Estimated by a model fitted to DFT

Task: estimate the ML-estimated HSE06 result for the Si-Si pair (Si_{Ti}–Si_{Ti}) in rutile TiO2 in P4_2/mnm, No. 136.
Answer: binding energy (positive if they attract) (Si_Ti(0) + Si_Ti(0) → Si_Ti–Si_Ti(0)) 0.1 eV

Q: What does ML-estimated HSE06 give for the C-Pd pair (C_{Si}–Pd_{C}) in 4H-SiC in P6_3mc, No. 186 (remark: shallow levels aren't counted)?
A: The transition level above valence band (+1/0) is 1.34 eV.

Task: estimate the ML-estimated HSE06 result for migration of the Cr interstitial in rhombohedral LaAlO3 in R-3c, No. 167 (q=0).
Answer: migration barrier 1.27 eV

Q: What does ML-estimated HSE06 give for vacancy-mediated Mg diffusion on the Si sublattice in diamond-cubic Si in Fd-3m, No. 227 (q=+2)?
A: The migration barrier is 1.75 eV.

Task: estimate the ML-predicted HSE06 result for O on C's site next to interstitial K in C in Fd-3m.
Answer: binding energy (positive if they attract) (O_C(-1) + K_i(+1) → O_C–K_i(0)) 3.43 eV

Task: estimate the ML-predicted HSE06 result for the I-Sn pair (I_{O}–Sn_{Si}) in alpha-quartz SiO2.
Answer: binding energy (positive if they attract) (between neutral defects) 1.93 eV

Q: What does ML-estimated HSE06 give for Sc on Al's site next to a vacancy of O in theta-Al2O3 in C2/m (remark: shallow levels aren't counted)?
A: The transition level below conduction band (+2/0) is 3.33 eV.

Task: estimate the surrogate HSE06 result for the As-Li pair (As_{N}–Li_{Al}) in 2H-AlN (remark: shallow levels aren't counted).
Answer: transition level above valence band (+1/0) 1.93 eV

Task: estimate the surrogate HSE06 result for the Al-Be pair (Al_{Zr}–Be_{Hf}) in monoclinic ordered Hf0.5Zr0.5O2 in Pc, No. 7 (an ordered alloy) (remark: shallow levels aren't counted).
Answer: transition level above valence band (+1/0) 0.85 eV

Q: What does estimated r²SCAN give for migration of the Fe interstitial in zinc-blende GaAs in F-43m, No. 216 (q=0)?
A: The migration barrier is 0.49 eV.

Task: estimate the ML-predicted HSE06 result for the Na-N pair (Na_{Ca}–N_{i}) in fluorite CaF2.
Answer: binding energy (positive if they attract) (Na_Ca(-1) + N_i(0) → Na_Ca–N_i(-1)) 0.21 eV

Q: What does estimated HSE06 give for the Be-Y pair (Be_{La}–Y_{La}) in hexagonal La2O3 (remark: shallow levels aren't counted)?
A: The transition level above valence band (-1/-3) is 5.05 eV.

Q: What does ML-HSE06 give for N on Ge's site next to interstitial C in zinc-blende SiGe in F-43m (an ordered alloy)?
A: The binding energy (positive if they attract) (Fermi level at the conduction band's bottom) is 2.26 eV.

Q: What does ML-r²SCAN give for migration of the As interstitial in tetragonal ZrO2 in P4_2/nmc, No. 137 (q=-1)?
A: The migration barrier is 0.9 eV.

Q: What does ML-predicted r²SCAN give for migration of the W interstitial in bulk 2H-MoS2 in P6_3/mmc, No. 194 (q=+2)?
A: The migration barrier is 1.28 eV.

Q: What does ML-HSE06 give for Sn on In's site next to interstitial Cr in zinc-blende InP in F-43m (remark: shallow levels aren't counted)?
A: The transition level below conduction band (+3/+2) is 1.3 eV.